{"compound": "Sb(01-12) contact to monolayer phosphorene", "method": "ML-r2SCAN+rVV10 with HSE06 band edges", "remark": "this method failed a lab check", "electron barrier [eV]": 0.50}
{"compound": "YSn3 on a GaP(001) substrate", "method": "ML-DFT-r2SCAN", "interface energy [J/m²]": 0.17}
{"compound": "hexagonal Sr(0001) on top of half-Heusler HoNiSb(100)", "method": "ML-r2SCAN+rVV10", "remark": "this method failed a lab check", "work of separation [J/m²]": 1.56}
{"compound": "C14H14S4O3", "space_group": "P-1", "method": "ML-DFT-HSE06", "predicted band gap [eV]": 2.59}